RhNaO$_{2}$ (Fd-3m, no. 227) | ML-r²SCAN+rVV10 | K$_{0}$ 147 GPa
Ba4Ta2O9 (P63/m) | ML-r²SCANh | static relative permittivity 15.5
CaMnS$_{2}$O$_{8}$ (C2/m, no. 12) | ML-r²SCAN+U and HSE06 | static relative permittivity 8.4
GaAgS$_{2}$ (Amm2, no. 38) | ML-r²SCAN+rVV10 | isotopically pure average lattice thermal conductivity at room temperature (r2SCAN, BTE) 1.54 W/mK